Estimated by a model fitted to DFT

ML-r²SCAN+rVV10 gives a film of Ti (101̄1) [P6₃/mmc] on ScVO₄ (101) [I4₁/amd] (remark: this method failed a lab check: work of separation) a work of separation W_sep of 3.68 J/m^2.
ML-r²SCAN+rVV10 gives Pm-3m ZrRh3(100) on P-3m1 SnSe2(0001) (remark: this method failed a lab check: work of separation) a work of separation W_sep of 2.98 J/m^2.
ML-r²SCAN+rVV10 predicts that a film of Al (111) [Fm3̄m] on LaRh (111) [Cmcm] has a work of separation W_sep of 2.39 J/m^2.
ML-r²SCAN+rVV10 gives a film of HfC (100) [Fm3̄m] on LaPd₃ (110) [Pm3̄m] a work of separation W_sep of 2.47 J/m^2.
ML-r²SCAN+rVV10 predicts that a film of Cu₃Au (110) [Pm3̄m] on CoS₂ (100) [Pa3̄] has a work of separation W_sep of 1.73 J/m^2.
ML-r²SCAN+rVV10 predicts that a film of PdGe (101) [Pnma] on LaOS (110) [Cmce] (remark: this method failed a lab check: work of separation) has a work of separation W_sep of 0.9 J/m^2.
ML-r²SCAN+rVV10 predicts that a film of Li₂Se (110) [Fm3̄m] on As₂S₃ (010) [P2₁/c] has a work of separation W_sep of 0.42 J/m^2.
ML-r²SCAN+rVV10 gives I41md TaAs(103) on P63/mmc Ti3AlC2(0001) a work of separation W_sep of 3.75 J/m^2.